Predictions of a model fitted to DFT for known or invented materials (not first-principles results):

We ran ML-r2SCAN+rVV10 on SnS monolayer supported on ZrTe2 and found that its unrelaxed work of adhesion is 0.31 J m-2.
When GeS monolayer supported on Pb (100) is calculated with ML-r2SCAN+rVV10, the unrelaxed work of adhesion is 0.42 J m-2.
We ran ML-r2SCAN+rVV10 on monolayer ZrSe2 on NbN(100) and found that its unrelaxed work of adhesion is 1.42 J m-2.
When monolayer WSi2N4 on Pb(111) is calculated with ML-r2SCAN+rVV10, the unrelaxed work of adhesion is 0.31 J m-2.
We ran ML-r2SCAN+rVV10 on GeS monolayer supported on Y (0001) and found that its unrelaxed work of adhesion is 4.75 J m-2.
We ran ML-r2SCAN+rVV10 on arsenene monolayer supported on Ag (111) and found that its unrelaxed work of adhesion is 0.83 J m-2.
When Bi2Se3 monolayer supported on MoSi2 (110) is calculated with ML-r2SCAN+rVV10, the unrelaxed work of adhesion is 1.21 J m-2.
When MoSe2 monolayer supported on In (101) is calculated with ML-r2SCAN+rVV10, the unrelaxed work of adhesion is 0.44 J m-2.
When BiOCl monolayer supported on Rh (100) is calculated with ML-r2SCAN+rVV10, the unrelaxed work of adhesion is 0.77 J m-2.
We ran ML-r2SCAN+rVV10 on ZrS3 monolayer supported on Au (110) and found that its unrelaxed work of adhesion is 0.71 J m-2.
When α-In2Se3 monolayer (tetrahedral In down) supported on TaSe2 is calculated with ML-r2SCAN+rVV10, the unrelaxed work of adhesion is 0.24 J m-2.
We ran ML-r2SCAN+rVV10 on monolayer PbI2 on ZrSiSe and found that its unrelaxed work of adhesion is 0.21 J m-2.
We ran ML-r2SCAN+rVV10 on GeS monolayer supported on TaS2 and found that its unrelaxed work of adhesion is 0.37 J m-2.
When MoSi2N4 monolayer supported on NiSi2 (110) is calculated with ML-r2SCAN+rVV10, the unrelaxed work of adhesion is 0.34 J m-2.
We ran ML-r2SCAN+rVV10 on WSi2N4 monolayer supported on NbC (100) and found that its unrelaxed work of adhesion is 0.43 J m-2.
We ran ML-r2SCAN+rVV10 on WSi2N4 monolayer supported on CoSi2 (111) and found that its unrelaxed work of adhesion is 0.34 J m-2.